Estimated by a model fitted to DFT

crystal	system	theory	result
MgO	nearest-neighbor La_{Mg}–Sn_{Mg} pair	ML-estimated DFT-HSE06	binding energy (positive if they attract) (La_Mg(+1) + Sn_Mg(0) → La_Mg–Sn_Mg(+1)) 0.18 eV
cubic diamond (C)	nearest-neighbor Ga_{C}–Sn_{C} pair	surrogate DFT-HSE06	binding energy (positive if they attract) (between neutral defects) 0.13 eV